# Estimates from a network trained on simulations for possibly hypothetical materials (not calculations)

crystal, symmetry, system, functional, energy of formation [eV]
PdGeS3, Pbam, "neutral S vacancy, S-rich", ML-r2SCAN+rVV10, 1.88
Zr2SrN3, P63mc, "point defect V(N)⁰, N-rich conditions", ML-r2SCAN, 3.67
Cu2Ge, Pnma, "point defect V(Cu)⁰, Cu-rich conditions", ML-r2SCAN, 0.05
PdGe, Pnma, "point defect V(Ge)⁰, Ge-rich conditions", ML-r2SCAN, 1.06